Task: estimate the ML model of a learned potential result for amorphous Al52Si36Y12 oxide.
Answer: ρ 2.93 g/cm3

Q: What does ML-HSE give for PSe3Au [P21]?
A: The estimated band gap is 1.32 eV.

Task: estimate the ML-r2SCANh result for Mg₃MoW₂N₈ (magnesium molybdenum tungsten nitride) [C2/c].
Answer: estimated band gap 2.53 eV

Task: estimate the ML-r2SCAN+rVV10 result for a Tl(0001) coating on MoC(101̄1) (remark: this method failed a lab check).
Answer: interfacial work of separation 1.66 J/m2

Q: What does ML-r²SCAN give for ScZrCo10 [Pmmm]?
A: The estimated band gap is 0.00 eV.

Task: estimate the ML-r2SCAN+rVV10 with HSE06 band edges result for interstitial Ga in Ca3Ga2P4 [C2/c] (remark: further charges may be stable).
Answer: charge-state transition level (+/0) referenced to the VBM 1.25 eV

Task: estimate the ML-r2SCAN, from the Fermi surface result for intermetallic Hf₃In [P6₃/mmc].
Answer: average unscreened plasma frequency 2.88 eV

Q: What does ML-r2SCAN+rVV10 give for Ba2H18C17SeO2 [P1]?
A: The hole eff. mass is 4.3 m_e.

Task: estimate the ML-HSE06 + spin-orbit coupling result for a MgS/AlₓGa₁₋ₓAs (x = 0.5625) heterostructure, pseudomorphic on GaAs(001) (remark: this method failed a lab check).
Answer: hole barrier from MgS into Al₀.₅₆₂₅Ga₀.₄₃₇₅As -2.31 eV

Task: estimate the ML-r²SCAN result for Mg2SbIn3S8 [R-3m] (remark: without LO-TO splitting).
Answer: maximum zone-center phonon frequency (no LO-TO splitting) 346 cm-1

Task: estimate the ML-r2SCAN+rVV10 with HSE06 band edges result for NaF(100) on a CaAl₄O₇(110) substrate.
Answer: hole barrier from NaF into CaAl₄O₇ -2.76 eV

Q: What does ML-r2SCAN+rVV10 give for a dilute Ru dopant in elemental bismuth [R3̄m]?
A: The solution energy relative to the elemental solute is 2.42 eV.

Task: estimate the ML-r²SCAN result for a neutral Mg vacancy in KMgP [P4/nmm] (Mg-rich).
Answer: E_f 3.95 eV

Task: estimate the ML-r2SCAN and PBEsol+U result for Ba₅Hf₂Cr₂Se₂O₂₁ [P2₁].
Answer: electronic dielectric constant 3.91

Task: estimate the ML-r2SCAN+rVV10 with HSE06 band edges result for V₃Sn(110) on GeSe(100) (remark: this method failed a lab check).
Answer: ΦBn 0.39 eV

Q: What does ML-r²SCAN give for the a-SiO₂/a-HfO₂ interface with Ce–V oxide interlayer (cation ratio 75:25) (remark: a learned potential made the glass; this method failed a lab check; the HfO2 is largely crystalline)?
A: The gate threshold voltage shift is -0.469 V.

Task: estimate the ML-r2SCAN+rVV10 with HSE06 band edges result for GaS(0001) on a RbLaO₂(0001) substrate, lattice match 4.
Answer: hole barrier from GaS into RbLaO₂ -1.39 eV

Task: estimate the ML-r2SCAN+rVV10 with HSE06 band edges result for a S-on-Na antisite defect (S_Na) in Na₅InS₄ (sodium indium sulfide) [P2₁/m] (in the growth environment that most promotes this defect) (remark: further charges may be stable).
Answer: defect formation enthalpy with the Fermi energy at midgap 1.48 eV

Q: What does ML-r2SCAN+rVV10 with HSE06 band edges give for ML Sb₂Te₃ on a CoSi₂(111) electrode (remark: this method failed a lab check)?
A: The ΦBn is -0.03 eV.

Q: What does ML-r2SCAN+rVV10 give for SnHg₅Ge₂I₈ [C2/c]?
A: The heat of formation is -0.25 eV/atom.

Q: What does ML-r²SCAN give for the K₂GeS₆O₂₁(112̄0) surface [P3̄] (from the bulk band edges)?
A: The ionisation energy is 9.33 eV.

Q: What does ML-HSE give for SnCd₆O₁₂ (tin cadmium oxide) [R3̄]?
A: The estimated band gap is 0.70 eV.

Task: estimate the ML-r²SCAN result for Lu₂CdS₄ (lutetium cadmium sulfide) [I4̄2d].
Answer: ε_elec from r2SCAN 6.73

Task: estimate the ML model of the study of adsorption in HSE06+D4 (starting from r2SCAN's structures) result for the KRb₂VSe₃S(0 1 0) surface [Pnma].
Answer: CO adsorption energy (HSE06+D4) -0.32 eV

Q: What does ML-r²SCAN give for the Y₆C₂O₂N(0 2 1) surface [C2/m]?
A: The surface energy per unit area is 1.22 J/m2.

Q: What does ML-GW (G₀W₀@r2SCAN) give for AcAlS₃ (actinium aluminum sulfide) [Pnma]?
A: The estimated band gap is 3.15 eV.

Task: estimate the ML-r²SCAN result for crystalline Nb3Ni on amorphous HfSiO4 with 4.5 O/nm² between them (remark: a learned potential made the glass).
Answer: work of separation W_sep without relaxation 1.96 J/m2

Q: What does ML-r²SCAN give for the ZnGaAlSiN₄(0 1 0) surface [Pc]?
A: The surface energy per unit area is 2.08 J/m2.

Q: What does ML-r2SCAN+rVV10 give for NaCaAs (sodium calcium arsenide) [P6̄2m] (temperature: 300)?
A: The isotope-pure κph at T = 300 K, averaged over directions (BTE, r2SCAN) is 3.5 W/(m·K).

Task: estimate the ML-r2SCAN+U result for MnTiMoO₆ (manganese titanium molybdenum oxide) [P4₂/nmc].
Answer: hole eff. mass 2.84 m_e

Q: What does ML-r²SCAN give for Fr₆Zn₅Br₂Cl₁₄ [I4mm]?
A: The ε_elec from r2SCAN is 2.82.

Task: estimate the ML-HSE06 + spin-orbit coupling result for an In₀.₇₅Ga₀.₂₅As₀.₂₅P₀.₇₅/GaSb heterostructure, pseudomorphic on InAs(001) (remark: this method failed a lab check).
Answer: electron barrier from In₀.₇₅Ga₀.₂₅As₀.₂₅P₀.₇₅ into GaSb 0.58 eV